{"compound": "cubic In2 O3", "space_group": "Ia-3, cubic", "system": "substitutional Dy impurity at the In site, at the chemical potential limit most favorable to the defect", "method": "ML-r²SCAN with HSE06 band edges", "remark": "further charges may be stable", "formation energy for EF in the middle of the band gap [eV]": 0.41}
{"compound": "YSb/AlGaN2(0001) metal-semiconductor junction", "method": "ML-r²SCAN with HSE06 band edges", "remark": "this method failed a lab check", "ΦBn [eV]": 1.39}
{"compound": "Mg3Ti4ZnO12", "space_group": "R-3", "method": "ML-r²SCAN+rVV10, without spin-orbit coupling, averaged at 300 K, over all directions", "average hole effective mass [m_0]": 4.1}
{"compound": "amorphous Al81Sc19 oxide", "method": "ML-r²SCAN with HSE06's shift", "remark": "a learned potential made the glass; this method failed a lab check", "estimated Tauc gap [eV]": 5.95}
{"compound": "Mo3Sn", "space_group": "Pm-3n", "method": "ML-r2SCAN", "plasma energy [eV]": 5.40}
{"compound": "BaCuScTe2Se", "space_group": "Cmcm", "system": "Fe_{Sc}, in the growth that favours it most", "method": "ML-r²SCAN+rVV10 with HSE06 band edges", "remark": "further charges may be stable", "formation energy for EF in the middle of the band gap [eV]": 0.73}
{"compound": "Zr2Ti2N3", "space_group": "R-3m", "system": "N_Zr–Zr_N double antisite, charge: 0", "method": "ML-r2SCAN", "defect formation energy E_form of a closely spaced antisite pair [eV]": 9.86}
{"compound": "a-SiO2 covered by crystalline HfN", "method": "ML-r2SCAN", "remark": "a learned potential made the glass", "work of separation with slabs frozen at the interface geometry [J/m^2]": 0.72}
{"compound": "potassium stannate trihydrate", "space_group": "P21/c", "method": "ML-r2SCAN", "hole eff. mass [m_0]": 14.2}
{"compound": "CaYAgTe2Se", "space_group": "Cmcm", "method": "ML-r²SCAN+rVV10", "shear modulus [GPa]": 23.6}
{"compound": "C22H24O8", "space_group": "P-1", "method": "ML-r²SCAN+rVV10", "estimated energy band gap [eV]": 3.11}
{"compound": "β-(AlxIn1−x)2O3 (x = 0.75)/β-(AlxGa1−x)2O3 (x = 0.75) heterostructure, coherently strained to (010)-oriented β-Ga2O3", "method": "an ML model of a dielectric-dependent hybrid+SOC", "remark": "this method failed a lab check", "VBO (β-Al1.5In0.5O3 relative to β-Al1.5Ga0.5O3) [eV]": -0.12}